Approximate values from a learned model (not simulated directly):

Within ML-r2SCAN with hybrid band edges, amorphous B0.8Ti0.2O1.6 on InGaAs2 (remark: a learned potential made the glass; this method failed a lab check) is found to have an electron barrier height of 2.90 eV.

Within ML-r2SCAN with hybrid band edges, the a-Sc$_{0.6}$Ga$_{0.4}$O$_{1.5}$/Si interface (remark: a learned potential made the glass; this method failed a lab check) is found to have an electron barrier height of 0.97 eV.

amorphous Nd0.8Al0.2O1.5 on AlGaAs2 was studied in ML-r2SCAN with hybrid band edges (remark: a learned potential made the glass; this method failed a lab check; 4f levels left out), where its electron barrier height equals 1.34 eV.

Within ML-r2SCAN with hybrid band edges, the a-Al$_{0.7}$Ga$_{0.3}$O$_{1.29}$N$_{0.14}$/GaN interface (remark: a learned potential made the glass; this method failed a lab check) is found to have an electron barrier height of 1.60 eV.